Estimates, from a fitted model

# ML-estimated lattice constant c [Å]; ML-estimated Young modulus [GPa]
Y2SbO2 [I4/mmm, No. 139]: 13.6, 87
CrSb2O6 [P321, No. 150]: 8.4, 215
Cu3H9C18S3N9Si16 [R-3]: 14.7, 76
Ca10Ge3Ni7 [P63/mcm, No. 193]: 10.0, 60
FeTe0.85Se0.15 [P4/nmm, No. 129]: 7.8, 49.1
TiAs3H4S6N [R3, No. 146]: 11.4, 29.5
ErTe2Ni4Sb4 [I-42m, No. 121]: 9.1, 116
TiFeYb [P4/nmm, No. 129]: 6.1, 69
YbRh3B4O12 [R32]: 9.4, 189
CuRe2Cd4O12 [R-3m, No. 166]: 15.7, 93
Re3Ce2Ge5 [P4/mnc, No. 128]: 5.4, 164
MnCeSb2 [P4/nmm, No. 129]: 10.6, 83
Ni2CeS2C [I4/mmm, No. 139]: 8.3, 141
Mn3.7Sn0.3 [P63/mmc]: 4.85, 165
AlZrSi [I41md, No. 109]: 9.0, 201
PbNiPr [P63/mmc, No. 194]: 5.8, 81
CaFe2As1.5P0.5 [I4/mmm, No. 139]: 11.8, 84
Al2ScSbO6 [R3, No. 146]: 11.5, 172
CaAuS2F [P4/nmm]: 11.9, 55
La0.7Sr0.3CoO3 [R-3c, No. 167]: 13.8, 197
Cr1.54Ga0.46O3 [R-3c, No. 167]: 14.4, 289
Pr3O2F4 [I4/mmm, No. 139]: 12.6, 133
AgNdP2 [P4/nmm, No. 129]: 9.5, 123
ordered Ag2Se0.5S0.5 [P4mm, No. 99]: 6.2, 37.5
Eu3BSeO9 [P63]: 6.7, 120
Cs0.96K0.04BeF3 [P63/mmc]: 9.6, 26.0
RbSbO3 [R-3, No. 148]: 16.4, 88
Na2ZrB2O6 [R-3m, No. 166]: 19.6, 104
PtMgF6 [R-3, No. 148]: 13.9, 66
EuFe2As1.25P0.75 [I4/mmm, No. 139]: 11.6, 106
Ce15.811Nd0.489Ta0.6Co68.9Cu14.2 [P6/mmm, No. 191]: 5.6, 128
SnSiS [P4/nmm, No. 129]: 8.8, 73